- hexagonal TaSi2 (10-10) grown on rhombohedral Ba2PCl (0001): ML-r2SCAN+rVV10 (remark: this method failed a lab check) work of separation 0.85 J m⁻²
- tetragonal AgGaSe2 (110) grown on hexagonal GaN (0001)A: ML-r2SCAN+rVV10 (remark: this method failed a lab check) work of separation 1.65 J m⁻²
- hexagonal ZnS (10-10) [4H polytype] grown on hexagonal MoTe2 (0001): ML-r2SCAN+rVV10 (remark: this method failed a lab check) work of separation 0.30 J m⁻²
- cubic GaN (110) grown on tetragonal InBi (001): ML-r2SCAN+rVV10 (remark: this method failed a lab check) work of separation 0.68 J m⁻²
- tetragonal ZnSiAs2 (110) grown on tetragonal AgAlSe2 (103): ML-r2SCAN+rVV10 (remark: this method failed a lab check) work of separation 0.89 J m⁻²
- tetragonal AlInP2 (100) [zincblende (110)] grown on hexagonal MgBr2 (0001) [4H polytype]: ML-r2SCAN+rVV10 (remark: this method failed a lab check) work of separation 0.18 J m⁻²
- P42/mnm ZnF2(110) on Pnma LaScO3(100), fit 2: ML-r2SCAN+rVV10 (remark: this method failed a lab check) work of separation 1.85 J m⁻²
- tetragonal SnO2 (100) grown on tetragonal BiOF (001): ML-r2SCAN+rVV10 (remark: this method failed a lab check) work of separation 0.79 J m⁻²
- tetragonal Ti5Si4 (100) grown on TiSi2 (010) (Fddd): ML-r2SCAN+rVV10 (remark: this method failed a lab check) work of separation 3.38 J m⁻²
- I41/amd TiO2(101) on Pmc21 InGaN2(010) [wurtzite (10-10)]: ML-r2SCAN+rVV10 (remark: this method failed a lab check) work of separation 1.19 J m⁻²
- orthorhombic Bi2TeO6 (010) grown on zinc-blende AgI (110): ML-r2SCAN+rVV10 (remark: this method failed a lab check) work of separation 0.48 J m⁻²
- hexagonal WN (0001) grown on cubic CdF2 (110), coincidence cell 3: ML-r2SCAN+rVV10 (remark: this method failed a lab check) work of separation 2.13 J m⁻²